Machine-learning estimates, not calculations

NbGa3(001) [I4/mmm]/YNi2(100) [Fd-3m] stack; ML-predicted r²SCAN+rVV10; ideal work of separation (W_sep): 2.98 J/m²
silver(100) [Fm-3m]/lutetium pyrosilicate (010) [C2/m] stack; ML-predicted r²SCAN+rVV10 (remark: this method failed a lab check: work of separation); ideal work of separation (W_sep): 0.86 J/m²
SrHg(110) [Pm-3m]/tantalum nitride (100) [Fm-3m] stack; ML-predicted r²SCAN+rVV10; ideal work of separation (W_sep): 1.29 J/m²
Ru5Si3(110) [Pbam]/lanthanum indate (100) [Pnma] stack; ML-predicted r²SCAN+rVV10 (remark: this method failed a lab check: work of separation); ideal work of separation (W_sep): 2.24 J/m²
CaGeN2(001) [I-42d]/strontium pyroborate (001) [P21/c] stack; ML-predicted r²SCAN+rVV10; ideal work of separation (W_sep): 1.36 J/m²
film of iron(110) on aluminum nitride (11−20) (wurtzite type); ML-predicted r²SCAN+rVV10 (remark: this method failed its lab check); separation work: 2.57 J/m²
P3121 GeO2(10-10) on Pna21 CdP2(110); ML-predicted r²SCAN+rVV10; ideal work of separation (W_sep): 1.46 J/m²
Sc5Ge3(10-10) [P63/mcm]/Pd20Te7(01-12) [R-3] stack; ML-predicted r²SCAN+rVV10; ideal work of separation (W_sep): 3.45 J/m²
rhodium(110) [Fm-3m]/ThIr5(10-10) [P6/mmm] stack; ML-predicted r²SCAN+rVV10; ideal work of separation (W_sep): 4.4 J/m²
Ti6Ge5(010) [Ibam]/nickel germanide (101) [Pnma] stack; ML-predicted r²SCAN+rVV10; ideal work of separation (W_sep): 3.08 J/m²
zirconium disulfide (0001) [P-3m1]/Cu2CdSiS4(010) [Pmn21] stack; ML-predicted r²SCAN+rVV10; ideal work of separation (W_sep): 0.33 J/m²
potassium niobate (010) [Amm2]/indium monosulfide (100) [Pnnm] stack; ML-predicted r²SCAN+rVV10; ideal work of separation (W_sep): 0.49 J/m²